Machine-learning estimates, not calculations

We ran ML-estimated HSE06 on the vacancy-Re pair (Vac<sub>Si</sub>–Re<sub>C</sub>) in 4H-silicon carbide (remark: shallow levels aren't counted) and found that its trap level E<sub>t</sub> − E<sub>v</sub> (+1/0) is 1.39 eV.

We ran ML-estimated HSE06 on Cr diffusing interstitially in silicon (Si) (2+ charge state) and found that its migration barrier is 0.93 eV.

When the Li-vacancy pair (Li<sub>i</sub>–Vac<sub>O</sub>) in monoclinic hafnium oxide is calculated with ML-HSE06, the association energy (> 0 is attractive) for neutral pair from neutral constituents is 1.35 eV.

We ran ML-HSE06 on the W-Si pair (W<sub>Ge</sub>–Si<sub>Ge</sub>) in germanium (Ge) and found that its association energy (> 0 is attractive) for neutral pair from neutral constituents is -0.05 eV.

When the Sr-Mg pair (Sr<sub>Al</sub>–Mg<sub>Al</sub>) in corundum (alumina) is calculated with ML-predicted HSE06, the association energy (> 0 is attractive) for (Mg<sub>Al</sub>-Sr<sub>Al</sub>)′′ formed from Mg<sub>Al</sub>′ + Sr<sub>Al</sub>′ is -0.44 eV.

When Se on N's site next to interstitial Ni in wurtzite GaN (space group P63mc) is calculated with surrogate HSE06, the association energy (> 0 is attractive) for Fermi level at the conduction band minimum is 0.09 eV.

We ran estimated HSE06 on the vacancy-Zr pair (Vac<sub>O</sub>–Zr<sub>O</sub>) in ordered Hf<sub>0.5</sub>Zr<sub>0.5</sub>O<sub>2</sub> (space group Pc) (an ordered alloy) and found that its association energy (> 0 is attractive) for (Zr<sub>O</sub>-Vac<sub>O</sub>)′′′′ formed from Zr<sub>O</sub>′′ + Vac<sub>O</sub>′′ is 1.1 eV.